Surrogate-model predictions

| formula | theory | remark | result |
|---|---|---|---|
| tetragonal NbPd3(112)/cubic Ta(110) junction | ML-estimated r²SCAN+rVV10 | - | ideal work of separation (W_sep) 4.6 J m⁻² |
| orthorhombic PtGe(001)/orthorhombic SrNbO3(101) junction | ML-estimated r²SCAN+rVV10 | - | ideal work of separation (W_sep) 1.7 J m⁻² |
| cubic HfMo2(111)/orthorhombic Cu3Al(100) junction | ML-estimated r²SCAN+rVV10 | - | ideal work of separation (W_sep) 4.1 J m⁻² |
| Fm-3m Ir(100) on P63mc GaN(10-10) | ML-estimated r²SCAN+rVV10 | this method failed a lab check: work of separation | ideal work of separation (W_sep) 3.1 J m⁻² |
| hexagonal Tm(0001)/W(111) (Im-3m) junction | ML-estimated r²SCAN+rVV10 | - | ideal work of separation (W_sep) 4 J m⁻² |
| hexagonal TaB2(10-11)/cubic BAs(111)B junction | ML-estimated r²SCAN+rVV10 | this method failed a lab check: work of separation | ideal work of separation (W_sep) 2 J m⁻² |
| tetragonal Pd4Se(110)/tetragonal CaHI(001) junction | ML-estimated r²SCAN+rVV10 | this method failed a lab check: work of separation | ideal work of separation (W_sep) 0.7 J m⁻² |
| I4/mmm CaO2(001) on P42/mnm ZnF2(110) | ML-estimated r²SCAN+rVV10 | - | ideal work of separation (W_sep) 0.6 J m⁻² |
| hexagonal MoP(10-10)/cubic MgTe2(100) junction | ML-estimated r²SCAN+rVV10 | this method failed a lab check: work of separation | ideal work of separation (W_sep) 0.8 J m⁻² |
| cubic LuMg(110)/cubic Nb(110) junction | ML-estimated r²SCAN+rVV10 | - | ideal work of separation (W_sep) 3 J m⁻² |
| hexagonal TaB2(0001)/tetragonal AgGaSe2(103) junction | ML-estimated r²SCAN+rVV10 | this method failed a lab check: work of separation | ideal work of separation (W_sep) 2.8 J m⁻² |
| monoclinic TaTe2(20-1)/rhombohedral CaUO4(01-12) junction | ML-estimated r²SCAN+rVV10 | this method failed a lab check: work of separation | ideal work of separation (W_sep) 0.4 J m⁻² |
| monoclinic MoO2(010)/tetragonal Pt3Ge(101) junction | ML-estimated r²SCAN+rVV10 | - | ideal work of separation (W_sep) 1.6 J m⁻² |
| P63/mmc TiSe(10-10) on C2/m In2Ge2O7(010) | ML-estimated r²SCAN+rVV10 | this method failed a lab check: work of separation | ideal work of separation (W_sep) 1.5 J m⁻² |
| P4/mmm MnGa(001) on P213 ZrOS(110) | ML-estimated r²SCAN+rVV10 | this method failed a lab check: work of separation | ideal work of separation (W_sep) 1.9 J m⁻² |
| Ni(001)/NbC(110) interface | ML-estimated r²SCAN+rVV10 | this method has passed no lab check, and failed one on pairs that react | separation work 4.5 J m⁻² |
| cubic TiC(100)/rhombohedral Sb2Te2Se(0001) junction | ML-estimated r²SCAN+rVV10 | this method failed a lab check: work of separation | ideal work of separation (W_sep) 0.4 J m⁻² |
| rhombohedral Bi4Se3(0001)/trigonal Ag2F(10-10) junction | ML-estimated r²SCAN+rVV10 | - | ideal work of separation (W_sep) 0.7 J m⁻² |
| hexagonal Os(0001)/hexagonal Ti(0001) junction | ML-estimated r²SCAN+rVV10 | - | ideal work of separation (W_sep) 6.2 J m⁻² |
| I41md NbP(103) on Pnma PtSi(101) | ML-estimated r²SCAN+rVV10 | - | ideal work of separation (W_sep) 2.2 J m⁻² |
| orthorhombic NiSb2(101)/tetragonal TaRu(101) junction | ML-estimated r²SCAN+rVV10 | - | ideal work of separation (W_sep) 2.8 J m⁻² |
| cubic TbMg(100)/hexagonal Nd(0001) junction | ML-estimated r²SCAN+rVV10 | - | ideal work of separation (W_sep) 1.8 J m⁻² |
| I4/mmm WSi2(110) on Pm-3m MgAg(100) | ML-estimated r²SCAN+rVV10 | - | ideal work of separation (W_sep) 2.4 J m⁻² |
| I-42m V3S(110) on Im-3m V(100) | ML-estimated r²SCAN+rVV10 | - | ideal work of separation (W_sep) 4 J m⁻² |
| Pm-3m TbMg(110) on Cmc21 Si2N2O(110) | ML-estimated r²SCAN+rVV10 | this method failed a lab check: work of separation | ideal work of separation (W_sep) 2.6 J m⁻² |
| Fm-3m ZrO2(110) on Pnma SrCaGe(100) | ML-estimated r²SCAN+rVV10 | - | ideal work of separation (W_sep) 1.3 J m⁻² |
| cubic GaAs(111)B/orthorhombic Cs2S3(110) junction | ML-estimated r²SCAN+rVV10 | - | ideal work of separation (W_sep) 0.6 J m⁻² |
| Nb(110)/TaN-terminated ε-TaN-structured TaN(0001) interface | ML-estimated r²SCAN+rVV10 | this method has passed no lab check, and failed one on pairs that react | separation work 4.2 J m⁻² |
| P21/c Pd7Se2(001) on R-3m Bi(0001) | ML-estimated r²SCAN+rVV10 | - | ideal work of separation (W_sep) 1.3 J m⁻² |
| tetragonal Mo2B(211)/tetragonal Ba2ZrO4(001) junction | ML-estimated r²SCAN+rVV10 | this method failed a lab check: work of separation | ideal work of separation (W_sep) 1.2 J m⁻² |
| hexagonal TaB2(0001)/orthorhombic ZrGe(010) junction | ML-estimated r²SCAN+rVV10 | - | ideal work of separation (W_sep) 3.9 J m⁻² |
| tetragonal Nb5Te4(110)/tetragonal BaNb4O6(100) junction | ML-estimated r²SCAN+rVV10 | - | ideal work of separation (W_sep) 1.3 J m⁻² |